Neural-network predictions for real and hypothetical materials

[ML-r2SCAN+rVV10] amorphous TaZrGeHfOx (Ta:Zr:Ge:Hf = 31:31:27:11) (remark: a learned potential made the glass): elastic modulus = 98 GPa
[ML-r2SCAN+rVV10] amorphous Ta78La17P5 oxide (remark: a learned potential made the glass): elastic modulus = 83 GPa
[ML-r2SCAN+rVV10] amorphous Ta60Ti35Zr5 oxide (remark: a learned potential made the glass): elastic modulus = 100 GPa
[ML-DFT-r2SCAN] amorphous Ti–Ni–Fe (49 at.% Ti, 37 at.% Ni and 14 at.% Fe) (remark: a learned potential made the glass; the modulus is about 15% above a fully relaxed glass's): elastic modulus = 108 GPa
[ML-r2SCAN+rVV10] amorphous Sn-Ga-In-O (cation ratio Sn:Ga:In = 53:26:21) (remark: a learned potential made the glass): elastic modulus = 125 GPa
[ML-DFT-r2SCAN] amorphous Fe–Pt–Li–Ge (42 at.% Fe, 24 at.% Pt, 19 at.% Li and 15 at.% Ge) (remark: a learned potential made the glass; the modulus is about 15% above a fully relaxed glass's): elastic modulus = 92 GPa
[ML-r2SCAN+rVV10] amorphous Ta–Te (28 at.% Ta and 72 at.% Te) (remark: a learned potential made the glass): elastic modulus = 29.3 GPa
[ML-r2SCAN+rVV10] amorphous AlTiSiOx (Al:Ti:Si = 45:35:20) (remark: a learned potential made the glass): elastic modulus = 116 GPa
[ML-r2SCAN+rVV10] amorphous Zr–N–H (26 at.% Zr, 42 at.% N and 32 at.% H, density 2.895 g/cm³) (remark: a learned potential made the glass): elastic modulus = 253 GPa
[ML-r2SCAN+rVV10] amorphous Ge–Te–Se (25 at.% Ge, 52 at.% Te and 23 at.% Se) (remark: a learned potential made the glass): elastic modulus = 18.1 GPa
[ML-r2SCAN+rVV10] amorphous TiLaHfOx (Ti:La:Hf = 75:16:9) (remark: a learned potential made the glass): elastic modulus = 117 GPa
[ML-r2SCAN+rVV10] amorphous Co65K35 oxide (remark: a learned potential made the glass): elastic modulus = 42.7 GPa
[ML-r2SCAN+rVV10] amorphous HfGaOx (Hf:Ga = 69:31) (remark: a learned potential made the glass): elastic modulus = 139 GPa
[ML-r2SCAN+rVV10] amorphous In–Te (58 at.% In and 42 at.% Te) (remark: a learned potential made the glass): elastic modulus = 31.8 GPa
[ML-r2SCAN+rVV10] amorphous As76Hf10Se14 (remark: a learned potential made the glass): elastic modulus = 34.3 GPa
[ML-r2SCAN+rVV10] amorphous Ag–Ge–Te–Se (7 at.% Ag, 22 at.% Ge, 20 at.% Te and 51 at.% Se) (remark: a learned potential made the glass): elastic modulus = 20.2 GPa
[ML-r2SCAN+rVV10] amorphous Zr–Hf–Sb (54 at.% Zr, 12 at.% Hf and 34 at.% Sb, density 2.118 g/cm³) (remark: a learned potential made the glass): elastic modulus = 90 GPa
[ML-r2SCAN+rVV10] amorphous Si30Sn25S26Mo19 oxide (remark: a learned potential made the glass): elastic modulus = 56 GPa
[ML-r2SCAN+rVV10] amorphous Y40W37Ta23 oxide (remark: a learned potential made the glass): elastic modulus = 67 GPa
[ML-r2SCAN+rVV10] amorphous SiZnInOx (Si:Zn:In = 47:30:23) (remark: a learned potential made the glass): elastic modulus = 81 GPa
[ML-r2SCAN+rVV10] amorphous MgAlPSiOx (Mg:Al:P:Si = 41:38:15:6) (remark: a learned potential made the glass): elastic modulus = 112 GPa
[ML-r2SCAN+rVV10] amorphous TaZrLaOx (Ta:Zr:La = 70:18:12) (remark: a learned potential made the glass): elastic modulus = 96 GPa
[ML-r2SCAN+rVV10] amorphous MgSiAlOx (Mg:Si:Al = 58:28:14) (remark: a learned potential made the glass): elastic modulus = 113 GPa
[ML-r2SCAN+rVV10] amorphous Ge–As–Se (32 at.% Ge, 18 at.% As and 50 at.% Se) (remark: a learned potential made the glass): elastic modulus = 23.0 GPa
[ML-r2SCAN+rVV10] amorphous TaTiSiGaOx (Ta:Ti:Si:Ga = 46:28:15:11) (remark: a learned potential made the glass): elastic modulus = 90 GPa
[ML-r2SCAN+rVV10] amorphous Sb–Te–S (27 at.% Sb, 20 at.% Te and 53 at.% S) (remark: a learned potential made the glass): elastic modulus = 20.0 GPa
[ML-r2SCAN+rVV10] amorphous indium magnesium oxide (Mg/(In+Mg) = 0.07) (remark: a learned potential made the glass): elastic modulus = 110 GPa
[ML-r2SCAN+rVV10] amorphous SnAlGaInOx (Sn:Al:Ga:In = 49:23:18:10) (remark: a learned potential made the glass): elastic modulus = 135 GPa
[ML-r2SCAN+rVV10] amorphous Si0.667C0.333:H (16 at.% H, density 2.317 g/cm³) (remark: a learned potential made the glass): elastic modulus = 138 GPa
[ML-r2SCAN+rVV10] amorphous In49Zn35Si16 oxide (remark: a learned potential made the glass): elastic modulus = 97 GPa
[ML-r2SCAN+rVV10] amorphous Si61Mg39 oxynitride with 33% N (remark: a learned potential made the glass): elastic modulus = 133 GPa
[ML-r2SCAN+rVV10] amorphous Si-Al-Y-O-N (cation ratio Si:Al:Y = 44:36:20, N/(N+O) = 0.54) (remark: a learned potential made the glass): elastic modulus = 162 GPa